Estimates, from a fitted model

Columns: ML-estimated total thermal conductivity [W m⁻¹ K⁻¹]; ML-estimated melting point T_m [K]; ML-estimated Debye characteristic temperature [kelvins]; ML-estimated volume per atom [Å³]; ML-estimated modulus of rigidity [gigapascals]
AgPrO2: 4.4 1900 250 18.54 27.0
Sr2SiSe4: 0.9 1400 210 28.0 17.6
SbIrCo: 12 1500 280 15.47 66
Y0.98Nd0.02VO4: 9 2100 470 13.36 52
PbBiCaS3F: 0.9 1200 220 23.1 25.9
Cu0.165Li0.385Ag0.4InSe2: 1.2 1100 200 26.1 15.5
Sc0.99Eu0.01PO4: 11 1800 710 10.64 83
Sc1.3Yb0.7Si2O7: 5.1 2100 590 11.91 72
Fe0.85Co0.15NbO4: 3.0 1700 540 11.44 71
Yb0.9Dy0.1P3O9 (space group R-3): 3.5 1300 410 13.91 33.5
Zn0.9Cd2.1Se4: 1.3 1100 190 25.8 17.3
GdO2Cl: 3.2 1400 280 16.88 29.1
CuCr0.9Sn1.1S4: 1.3 1200 300 18.99 33.8
Ti2Pr2O7: 1.8 2000 500 12.41 82
Pr2Mn3Nb4S12: 1.7 1600 310 19.39 44.5
La0.99Nd0.01AlO3: 10 2400 560 10.94 108